However they are worded, all statements below give machine-learned estimates of the named method's results, not calculations or measurements. Some random noise has been added.

The ML-predicted HSE06 functional places the interstitial binding energy (relative to the existing neutral cluster and a distant neutral interstitial, positive if bound) for interstitial vanadium held at a monovacancy with four Si substituted in its first shell in diamond-cubic Ge (Fd-3m) at 3.71 eV.
For reference, the ML-predicted HSE06 complex binding energy (positive means attraction) for neutral pair from neutral constituents for interstitial F next to interstitial Pt in diamond-cubic Ge (Fd-3m) is 1.77 eV.
In this work, the segregation energy (negative when the best interface site is more stable than a site inside the semiconductor) for interstitial chlorine at the plane of contact between PtSn₂ and Si(001) (remark: an idealized interface) at the ML-predicted r²SCAN level is about -3.7 eV.
System: Ni(111) bonded to IrO₂(110) (rutile type) with boron at an areal density of 5.0 nm^-2 in between (remark: not checked against measurements); functional: ML-predicted r²SCAN; work of separation (relaxed separated slabs minus the joined interface, per unit area, with the impurity on its preferred side): about 2.3 J m-2.
According to ML-predicted r²SCAN, the relaxed separation work for Au(111) on TiSi₂(001) (C49 structure) with 6.7 phosphorus atoms per square nanometre between them (remark: not checked against measurements) equals about 1.1 J m-2.
The ML-predicted r²SCAN relaxed work of separation (cost per unit area of detaching the film, with the impurity on the more favourable face) for an interface holding an amount of nitrogen equivalent to 1/2 ML between Au(111) and TiSi₂(111) (C49 structure) (remark: not checked against measurements) is 0.84 J m-2.
With exchange and correlation described by ML-predicted r²SCAN, the relaxed film-substrate work of separation for Ni(001) on Y₂SiO₅(-111) (X2 oxyorthosilicate type) with chlorine at an areal density of 11.9 nm^-2 between them (remark: not checked against measurements) is 0.6 J m-2.
If you need the interface segregation energy for an interstitial copper atom at the interface of Si(001) with an overlayer of TiAl₂ (remark: an idealized interface), ML-predicted r²SCAN gives -1.22 eV.
As for an interface between Nb and Ge(111) containing the S_Ge substitutional defect (remark: an idealized interface), the dopant segregation energy (positive if the dopant prefers the semiconductor interior to every interface site) with ML-predicted r²SCAN comes out at -3.72 eV.
We consider an interstitial F atom complexed with an interstitial Cr atom in diamond-cubic Ge (Fd-3m), for which the ML-predicted HSE06 pairing energy for neutral pair from neutral constituents (energy cost of separating the pair) is 1.0 eV.
For the segregation energy (energy change on moving the dopant from inside the semiconductor to its most stable interface site) of substitutional sulfur on the Si site at the interface of Hf₂Pd on Si(001) (remark: an idealized interface), ML-predicted r²SCAN yields -2.3 eV.
Within the ML-predicted HSE06 approximation, the incremental interstitial binding energy for one nickel atom in an interstitial position held at a dopant-vacancy complex of composition BeV in diamond-cubic Ge (Fd-3m, no. 227) (remark: all defects neutral) takes the value 2.9 eV.
When the Rh₂Si/Si(111) heterointerface hosting substitutional antimony on the Si site (remark: an idealized interface) is treated with ML-predicted r²SCAN, the solute segregation energy (energy with the dopant at its preferred interface site less that with it in the semiconductor) is about -1.1 eV.
The ML-predicted r²SCAN value of the segregation energy per atom (most stable interface position minus a position inside the semiconductor) for selenium on a host lattice site at the interface of a-Al₀.₇Ca₀.₃O₁.₃₅ on SiGe₃(001) (remark: an idealized interface; a learned potential made the glass) is about -1.23 eV.
